Calculated results with some random noise added

compound, symmetry, system, theory, transition level ε(+2/+1) measured from the VBM [eV]
HZO (HfZrO4), "Pc, monoclinic", "W_Hf–V_O complex, long-range-ordered alloy", approximate DFT-HSE06, 3